## AlMg4V5 [P4/mmm]
ML-DFT-r2SCAN results
intraband plasma frequency: 2.86 eV

## U20Si16C3 [P6/mmm, hexagonal]
ML-DFT-r2SCAN results
intraband plasma frequency: 1.34 eV

## TaMnSiMo4Rh [Pm, monoclinic]
ML-DFT-r2SCAN results
intraband plasma frequency: 2.63 eV

## Zr2FeTa6 [P-62m, hexagonal]
ML-DFT-r2SCAN results
intraband plasma frequency: 3.70 eV

## Ru4FeMn5 [I-4m2, tetragonal]
ML-DFT-r2SCAN results
intraband plasma frequency: 3.44 eV

## Nb3TiB4 [Pmm2, orthorhombic]
ML-DFT-r2SCAN results
intraband plasma frequency: 3.92 eV

## BaSr4 [R-3m]
ML-DFT-r2SCAN results
intraband plasma frequency: 1.71 eV

## PdSrGe2Si [I4mm, tetragonal]
ML-DFT-r2SCAN results
intraband plasma frequency: 5.08 eV

## Hf2CrCaN4 [Cmcm, orthorhombic]
ML-DFT-r2SCAN results
intraband plasma frequency: 2.09 eV

## Ru2CoZr3 [P4/mmm, tetragonal]
ML-DFT-r2SCAN results
intraband plasma frequency: 3.96 eV

## Ag2Pt9Ni [P4/mmm, tetragonal]
ML-DFT-r2SCAN results
intraband plasma frequency: 5.07 eV

## RhIrZn2Pr4 [P-3m1, trigonal]
ML-DFT-r2SCAN results
intraband plasma frequency: 3.18 eV

## In2ZnTe2 [P21/m, monoclinic]
ML-r2SCAN+rVV10 results
intraband plasma frequency: 2.51 eV

## Pt3Zn3Ag2 [Pmmm, orthorhombic]
ML-DFT-r2SCAN results
intraband plasma frequency: 6.53 eV

## Ag2Pt3P [P-6m2, hexagonal]
ML-DFT-r2SCAN results
intraband plasma frequency: 5.17 eV

## PtIrZnCa6S [P-3m1, trigonal]
ML-DFT-r2SCAN results
intraband plasma frequency: 2.51 eV

## PrAgNb14 [Cmmm, orthorhombic]
ML-DFT-r2SCAN results
intraband plasma frequency: 4.75 eV

## ScFe2Ba3O9 [P-3m1, trigonal]
ML-r2SCAN+U results
intraband plasma frequency: 1.60 eV

## PtNb7 [R-3m, rhombohedral]
ML-DFT-r2SCAN results
intraband plasma frequency: 5.15 eV

## Pd3ErFe2 [Cmmm, orthorhombic]
ML-DFT-r2SCAN results
intraband plasma frequency: 4.26 eV

## BiNi2Mn [Fm-3m, cubic]
ML-r2SCAN+rVV10 results
intraband plasma frequency: 5.43 eV

## Sc4CuAu [P4/mmm]
ML-DFT-r2SCAN results
intraband plasma frequency: 3.28 eV

## RuSm2Si [Amm2, orthorhombic]
ML-DFT-r2SCAN results
intraband plasma frequency: 2.84 eV

## GaIn3Y9S5 [P-3m1, trigonal]
ML-DFT-r2SCAN results
r2SCAN plasma frequency: 2.68 eV

## Pt9PdNb2 [P4/mmm, tetragonal]
ML-DFT-r2SCAN results
intraband plasma frequency: 3.16 eV

## InPt2Y4 [R-3m, rhombohedral]
ML-DFT-r2SCAN results
intraband plasma frequency: 3.13 eV

## BiMnPd2 [Fm-3m, cubic]
ML-DFT-r2SCAN results
intraband plasma frequency: 5.51 eV

## Pd8TaTi2 [C2/m, monoclinic]
ML-DFT-r2SCAN results
intraband plasma frequency: 2.67 eV

## Bi11Ba13O36 [P-1, triclinic]
ML-DFT-r2SCAN results
intraband plasma frequency: 1.89 eV

## Al5Cu2Ni3 [R-3m, rhombohedral]
ML-DFT-r2SCAN results
intraband plasma frequency: 6.42 eV

## Al3CuHf3Ge2 [P-62m, hexagonal]
ML-DFT-r2SCAN results
intraband plasma frequency: 2.27 eV

## CoHo2Ge6 [Pbam, orthorhombic]
ML-DFT-r2SCAN results
intraband plasma frequency: 3.27 eV